Estimated by a model fitted to DFT

Formula  Space group  Case  Theory  Remark  Result
2H-MoS2  P63/mmc  Ge on Mo's site next to Nb on Mo's site  estimated DFT-HSE06  shallow levels aren't counted  E(-2/-3) - E_VBM 1.23 eV
Si  -  Crᵢ migration, q = 0  surrogate DFT-r2SCAN  -  migration barrier 0.96 eV
beta-Ga₂O₃  -  Fe_Ga-Ti_Ga  ML-estimated DFT-HSE06  shallow levels aren't counted  E(+2/+1) - E_VBM 0.35 eV
zinc-blende InP  F-43m  Mg on In's site next to W on In's site  ML-DFT-HSE06  -  pair binding energy (isolated defects minus complex) for Mg_In′ + W_In•• ⇌ (Mg_In-W_In)• 0.56 eV